Estimates for ideal, clean interfaces

Calculations on hexagonal Ti3AlC2(0001) with a hexagonal WN(10-10) overlayer with ML-estimated r²SCAN+rVV10 yield a work of interfacial separation of 4.6 J m-2.
With ML-estimated r²SCAN+rVV10, we obtain for P6/mmm YGa2(10-11) on Pm-3m NiAl(110) a work of interfacial separation of 2.46 J m-2.
Calculations on monoclinic Pt6Si5(001) with a monoclinic TaSe3(10-1) overlayer with ML-estimated r²SCAN+rVV10 yield a work of interfacial separation of 0.79 J m-2.
Calculations on cubic Rb2SnCl6(111) with a hexagonal Be(0001) overlayer with ML-estimated r²SCAN+rVV10 (remark: this method failed a lab check: work of separation) yield a work of interfacial separation of 0.2 J m-2.